Predictions of a model fitted to DFT for real and hypothetical materials (not calculations).

We ran ML-r²SCAN+rVV10 on TlNdTe4 (P4/nbm) and found that its bulk modulus is 34.6 GPa.
When Ti3NbN4 (R3m) is calculated with ML-r²SCAN, the bulk modulus is 303 GPa.
When Ir4AlB3 (Pmmm) is calculated with ML-r²SCAN, the bulk modulus is 287 GPa.
When Y2Si5Au (I4/mmm) is calculated with ML-r²SCAN, the bulk modulus is 101 GPa.